# A fitted model's guesses for known or invented materials

compound	method	remark	work of interfacial separation [J/m2]
Ti2GaC(0001)/MoN2(0001) (P6_3/mmc) stack	ML-r2SCAN+rVV10	this method failed a lab check	5.57
Ti3SiC2(0001)/DyNiSb(100) stack	ML-r2SCAN+rVV10	this method failed a lab check	3.12
ZrSe2(0001)/TmNiSb(100) stack, coincidence cell 2	ML-r2SCAN+rVV10	this method failed a lab check	1.17
V2AlC(0001)/Al(111) stack, coincidence cell 3	ML-r2SCAN+rVV10	this method failed a lab check	4.28
MgCl2(0001)/fcc Co(100) stack	ML-r2SCAN+rVV10	this method failed a lab check	0.37
P63/mmc RhTe(10-10) on F-43m ZnTe(100)	ML-r2SCAN+rVV10	this method failed a lab check	0.66
AlGaN2(100) [wurtzite (11-20)]/ThGaS2(101) (I-42d) stack	ML-r2SCAN+rVV10	this method failed a lab check	1.40
Fd-3m MgAl2O4(100) on R-3m Ba3As2O8(01-12)	ML-r2SCAN+rVV10	this method failed a lab check	1.88
LuS(100)/Ba3P4(100) stack, coincidence cell 4	ML-r2SCAN+rVV10	this method failed a lab check	1.01
NiSb2(010)/Ge2As2Te5(0001) stack	ML-r2SCAN+rVV10	this method failed a lab check	0.40
CsBr(110)/Ge2As2Te5(0001) stack	ML-r2SCAN+rVV10	this method failed a lab check	0.24
monoclinic Ga2O3(100)/Ge3N4(10-10) stack	ML-r2SCAN+rVV10	this method failed a lab check	1.27
NaBr(110)/AlN(0001)A stack, coincidence cell 2	ML-r2SCAN+rVV10	this method failed a lab check	1.05
Hf3Ge(100)/Hf2N2S(01-11) stack	ML-r2SCAN+rVV10	this method failed a lab check	2.55
P63/mmc TaS2(0001) on P63/mmc Co(0001)	ML-r2SCAN+rVV10	this method failed a lab check	1.94
Cu2SiSe3(010)/Sr2Ta2O7(010) stack	ML-r2SCAN+rVV10	this method failed a lab check	0.82
Ti8C5(0001)/CaMg2N2(0001) stack	ML-r2SCAN+rVV10	this method failed a lab check	1.93
NbAu2(10-10)/Pd3Sn(111) stack	ML-r2SCAN+rVV10	this method failed a lab check	3.79
AgAuF4(100)/trigonal SiO2(10-10) stack	ML-r2SCAN+rVV10	this method failed a lab check	2.30
HfTe3(001)/NiTiO3(0001) stack	ML-r2SCAN+rVV10	this method failed a lab check	0.53
MnF2(100)/Ti5Si3(10-11) stack	ML-r2SCAN+rVV10	this method failed a lab check	1.96
Pt2Si(112)/Ge(110) stack, coincidence cell 4	ML-r2SCAN+rVV10	this method failed a lab check	2.37
GeS(001)/MgSiAs2(110) stack	ML-r2SCAN+rVV10	this method failed a lab check	0.54
HfSi(210)/RuGe(100) stack	ML-r2SCAN+rVV10	this method failed a lab check	3.29
TaN(10-11) (P-6m2)/NiAs(10-11) stack, coincidence cell 3	ML-r2SCAN+rVV10	this method failed a lab check	3.95
V2AlC(0001)/InGaN2(100) [wurtzite (11-20)] stack, coincidence cell 3	ML-r2SCAN+rVV10	this method failed a lab check	3.76
Zr5Al3C(0001)/Cu2ZnGeSe4(103) stack	ML-r2SCAN+rVV10	this method failed a lab check	2.81
Na(110)/Cu2CdSnS4(001) stack	ML-r2SCAN+rVV10	this method failed a lab check	1.33
RbHoSe2(10-14)/YF3(010) stack	ML-r2SCAN+rVV10	this method failed a lab check	0.55
AgCl(100)/ferroelectric orthorhombic HfO2(110) stack	ML-r2SCAN+rVV10	this method failed a lab check	1.15
HgI2(001)/CaF2(110) stack	ML-r2SCAN+rVV10	this method failed a lab check	0.20
SrSn(010)/SrSe(100) stack	ML-r2SCAN+rVV10	this method failed a lab check	0.52